ML estimates (not first-principles results).

O3 Sb1 Y1 in R-3, T = 300 K
functional: ML-r2SCAN meta-GGA
isotopically pure lattice thermal conductivity: 7.2 W/(m K)